A fitted model's guesses for real and hypothetical materials:

Task: estimate the ML-r²SCAN+rVV10 with HSE06 band edges result for the hexagonal Pd₂Si (101̄0)/rhombohedral Sr₃V₂O₈ (0001) interface (remark: this method failed a lab check).
Answer: electron Schottky barrier 1.30 eV

Task: estimate the ML-r²SCAN+rVV10 with HSE06 band edges result for the cubic Ir (111)/tetragonal Y₂Ge₂O₇ (001) interface (remark: this method failed a lab check).
Answer: electron Schottky barrier 1.99 eV

Q: What does ML-r²SCAN+rVV10 with HSE06 band edges give for the orthorhombic PtSi (100)/monoclinic As₂Te₃ (100) interface (remark: this method failed a lab check)?
A: The electron Schottky barrier is 0.25 eV.

Task: estimate the ML-r²SCAN+rVV10 with HSE06 band edges result for Fm-3m LaSb(100) on C2/m Ga2O3(100) (remark: this method failed a lab check).
Answer: electron Schottky barrier 0.14 eV

Q: What does ML-r²SCAN+rVV10 with HSE06 band edges give for the orthorhombic CuSe₂ (101)/orthorhombic Sr₃SiO (100) interface (remark: this method failed a lab check)?
A: The electron Schottky barrier is 0.84 eV.

Task: estimate the ML-r²SCAN+rVV10 with HSE06 band edges result for the cubic LaS (100)/hexagonal CrSi₂ (101̄0) interface (remark: this method failed a lab check).
Answer: electron Schottky barrier 1.10 eV

Q: What does ML-r²SCAN+rVV10 with HSE06 band edges give for the cubic HoTe (100)/orthorhombic CaTiO₃ (010) interface (remark: this method failed a lab check; 4f levels left out)?
A: The electron Schottky barrier is 0.08 eV.

Q: What does ML-r²SCAN+rVV10 with HSE06 band edges give for the cubic NdSe (100)/rhombohedral MoS₂ (0001) interface (remark: this method failed a lab check; 4f levels left out)?
A: The electron Schottky barrier is 0.40 eV.